{"compound": "orthorhombic Ga4C3", "space_group": "Pnnm", "method": "ML-r²SCAN+rVV10", "mean lattice thermal conductivity with one isotope of each element at 300 K by the Boltzmann equation in r2SCAN [W/(m K)]": 8}
{"compound": "Gd2Br3F3", "space_group": "P63/m", "system": "at 300 K", "method": "ML-r²SCAN+rVV10", "isotopically pure lattice thermal conductivity [W/(m K)]": 1.7}
{"compound": "MgHg7Zn8S16", "space_group": "P-1", "method": "ML-r²SCAN+rVV10", "mean lattice thermal conductivity with one isotope of each element at 300 K by the Boltzmann equation in r2SCAN [W/(m K)]": 0.9}
{"compound": "monoclinic RbVGaCuF9", "space_group": "P21/c", "system": "temperature: 300 K", "method": "ML-r²SCAN", "isotopically pure lattice thermal conductivity [W/(m K)]": 1.3}
{"compound": "Cu4CaZnGe2O8", "space_group": "P2/m", "system": "temperature: 300", "method": "ML-r²SCAN", "mean lattice thermal conductivity with one isotope of each element at 300 K by the Boltzmann equation in r2SCAN [W/(m K)]": 10}
{"compound": "monoclinic Na2LiBi", "space_group": "Pm", "method": "ML-r²SCAN", "mean lattice thermal conductivity with one isotope of each element at 300 K by the Boltzmann equation in r2SCAN [W/(m K)]": 1.1}
{"compound": "K2PdF4", "space_group": "P21/c", "system": "at 300 K", "method": "ML-r²SCAN+rVV10", "isotopically pure lattice thermal conductivity [W/(m K)]": 1.3}
{"compound": "trigonal germanium carbide", "space_group": "P-3m1", "system": "temperature: 300 K", "method": "ML-r²SCAN", "isotopically pure lattice thermal conductivity [W/(m K)]": 173}